Estimated by a model fitted to DFT

| Compound | Theory | Remark | Work of separation [J m⁻²] |
|---|---|---|---|
| trigonal CaI₂ (0001)/orthorhombic AlTaO₄ (001) | ML-estimated r2SCAN+rVV10 | - | 0.24 |
| P-6m2 LiPd(10-10) on R-3m SrCN2(11-20) | ML-estimated r2SCAN+rVV10 | this method failed a lab check: work of separation | 1.07 |
| orthorhombic Cu₂GeTe₃ (010)/cubic LaMg₃ (110) | ML-estimated r2SCAN+rVV10 | - | 1.56 |
| cubic Ag (110)/cubic Pt (110) | ML-estimated r2SCAN+rVV10 | - | 3.94 |
| orthorhombic GdGaO₃ (100)/monoclinic HfSe₃ (001) | ML-estimated r2SCAN+rVV10 | - | 0.65 |
| hexagonal Ti₅Si₃ (101̄0)/W (110) (Pm3̄n) | ML-estimated r2SCAN+rVV10 | - | 5.29 |
| hexagonal NbSe₂ (0001)/hexagonal InN (101̄0) | ML-estimated r2SCAN+rVV10 | this method failed a lab check: work of separation | 0.83 |
| Im-3 IrP3(100) on P4/nmm PrOCl(001) | ML-estimated r2SCAN+rVV10 | - | 0.34 |
| cubic CrN (100)/tetragonal TaBO₄ (110) | ML-estimated r2SCAN+rVV10 | - | 1.2 |
| rhombohedral LaCuO₃ (011̄2)/tetragonal Cr₅B₃ (001) | ML-estimated r2SCAN+rVV10 | - | 6.87 |
| Au (001) on top of Sr-terminated SrZrO₃ (010) | ML-estimated r2SCAN+rVV10 | this method failed a lab check: a work of adhesion's change between two substrates | 0.91 |
| Pm-3m TbMg(100) on Fd-3m LuIr2(110) | ML-estimated r2SCAN+rVV10 | - | 3.9 |
| TiSi₂ (111) (Fddd)/cubic Al (110) | ML-estimated r2SCAN+rVV10 | - | 2.08 |
| tetragonal ScVO₄ (110)/orthorhombic Si₂N₂O (010) | ML-estimated r2SCAN+rVV10 | - | 1.27 |
| I-42m Cu2CdSiTe4(001) on F-43m CuI(100) | ML-estimated r2SCAN+rVV10 | - | 0.78 |
| cubic Cu (100)/hexagonal Li₃P (0001) | ML-estimated r2SCAN+rVV10 | this method failed a lab check: work of separation | 1.23 |
| Pb (001) on top of LiYF₄ (112) | ML-estimated r2SCAN+rVV10 | this method failed a lab check: a work of adhesion's change between two substrates | 0.25 |
| tetragonal CuAu (101)/tetragonal Sn (101) | ML-estimated r2SCAN+rVV10 | - | 1.79 |
| monoclinic TaSb₂ (201̄)/cubic Nb (100) | ML-estimated r2SCAN+rVV10 | - | 2.79 |
| cubic Cu (110)/rhombohedral BaGeF₆ (011̄2) | ML-estimated r2SCAN+rVV10 | this method failed a lab check: work of separation | 0.6 |
| TaN (101̄1) (P6̄m2)/tetragonal SnO (001) | ML-estimated r2SCAN+rVV10 | this method failed a lab check: work of separation | 1.81 |
| cubic Ca (110)/cubic YPt₂ (111) | ML-estimated r2SCAN+rVV10 | - | 2.49 |
| rhombohedral InF₃ (011̄2)/rhombohedral Bi₂Te₃ (0001) | ML-estimated r2SCAN+rVV10 | - | 0.24 |
| monoclinic HgCdO₂ (111̄)/cubic BAs (100) | ML-estimated r2SCAN+rVV10 | - | 2.38 |